Calculated results with some random noise added

crystal  system  method  association energy ((Lu_Hf-W_Hf)^{0} formed from Lu_Hf^{-} + W_Hf^{+}, isolated defects minus complex) [eV]
monoclinic HfO2  W–Lu defect pair (WHf–LuHf)  approximate HSE06  0.4